# Output of a DFT surrogate for materials that may not exist (not first-principles results)

Q: What does ML-r2SCAN give for Hg2As2O7 in C2/c (at 300 K)?
A: The isotopically pure lattice thermal conductivity is 1.23 W/(m K).